Surrogate-model predictions

diamond cubic Si in Fd-3m, Ag on Si's site next to Be on Si's site
functional: ML-HSE06
remark: shallow levels aren't counted
transition level above valence band (0/-1): 0.27 eV

monoclinic ZrO2, Te on O's site next to Ti on Zr's site
functional: ML-predicted HSE06
binding energy (positive if they attract) (between neutral defects): 0.98 eV

HfZrO4 in Pc, K substituting for Hf with the C interstitial as its nearest neighbour, an ordered alloy
functional: ML-predicted HSE06
charge-neutral pair binding energy: 6.28 eV

wurtzite AlN, defect pair of boron on the aluminum site and an interstitial vanadium atom
functional: surrogate HSE06
remark: shallow levels aren't counted
E_c − ε(0/−): 0.49 eV

GaAs in F-43m, interstitial P diffusion, zinc-blende, charge 0
functional: ML-estimated r2SCAN
migration barrier: 0.7 eV

CaF2 in Fm-3m, Be_i interstitial next to a Cu_i interstitial
functional: ML-estimated HSE06
remark: shallow levels aren't counted
E(+3/+1) − E_VBM: 5.87 eV

2H-WS2 in P63/mmc, N on the S sublattice in the first coordination shell of Fe occupying one W site
functional: estimated HSE06
binding energy (positive if they attract) (Fe_W(0) + N_S(-1) → Fe_W–N_S(-1)): 0.03 eV

C in Fd-3m, nearest-neighbour pair of In substituting for C and one Ag atom in place of a host C atom
functional: ML-HSE06
remark: shallow levels aren't counted
E_C − ε(+2/+1): 4.85 eV

Cu2O in Pn-3m, substitutional sodium on the copper sublattice next to interstitial chromium
functional: ML-estimated HSE06
remark: shallow levels aren't counted
transition level above valence band (+2/+1): 0.74 eV

alpha-GaN, nearest-neighbour configuration of an interstitial K atom and an extra N atom between lattice sites
functional: surrogate HSE06
remark: shallow levels aren't counted
transition level above valence band (+2/+1): 1.16 eV

theta-Al2O3 in C2/m, tungsten at an aluminum site paired with interstitial iron
functional: estimated HSE06
remark: shallow levels aren't counted
+5/+4 level relative to the VBM: 0.93 eV

4H-SiC, B-on-Si substitution adjacent to the F-on-C substitution
functional: surrogate HSE06
remark: shallow levels aren't counted
ε(+2/+1) above the valence band maximum: 1.81 eV

GaSb, Nb_Ga–V_Ga pair carrying total charge -1, zinc-blende
functional: ML-r2SCAN
long-range migration barrier: 1.93 eV

InGaZnO4 in P2/m, complex of Hf in place of one In atom and interstitial Cr, an ordered alloy
functional: surrogate HSE06
association energy for Hf_In(+1) + Cr_i(0) → Hf_In–Cr_i(+1): 0.21 eV

alpha-quartz GeO2 in P3121, copper replacing a germanium atom next to indium replacing a germanium atom
functional: ML-HSE06
remark: shallow levels aren't counted
-2/-3 level, VBM-referenced: 4.26 eV

HfO2 in Pca21, W on Hf's site next to Y on Hf's site
functional: ML-predicted HSE06
binding energy for E_F pinned at mid-gap: 0.44 eV

SiGe, ordered as zinc blende (the real alloy is random), S on the Ge sublattice directly beside one B atom in place of a host Ge atom
functional: ML-HSE06
remark: shallow levels aren't counted
0/-1 level, VBM-referenced: 0.98 eV

wurtzite ZnO in P63mc, nearest-neighbor pair of a Cr interstitial and a vacant O site
functional: estimated HSE06
stabilization energy of the pair in v_O(0) + Cr_i(0) → v_O–Cr_i(0): 0.78 eV

Ge, Nb_int^+2, diamond-cubic
functional: ML-predicted HSE06
long-range migration barrier: 1.59 eV

zircon-type HfSiO4, Zr substituting for Si in the first coordination shell of La substituting for Hf
functional: estimated HSE06
energy gain upon La_Hf(-1) + Zr_Si(-1) → La_Hf–Zr_Si(-2): -0.11 eV

β-Ga2O3, complex of Br in place of one O atom and a Na interstitial
functional: ML-predicted HSE06
binding energy for E_F pinned at the host's own trapped hole's level: -0.3 eV

alpha-quartz SiO2 in P3221, 1NN complex of Lu at a site normally held by Si with the C_O substitutional defect
functional: ML-HSE06
energy lowering upon pairing, C_O(-1) + Lu_Si(-1) → C_O–Lu_Si(-2): -0.77 eV

h-BN, Nb at a site normally held by B next to an interstitial Na atom
functional: ML-estimated HSE06
remark: shallow levels aren't counted
E(+3/+2) − E_VBM: 1.06 eV

sphalerite (ZnS), Li_i interstitial beside interstitial chromium
functional: ML-HSE06
remark: shallow levels aren't counted
energy of the 0/-1 transition above the valence band top: 3.28 eV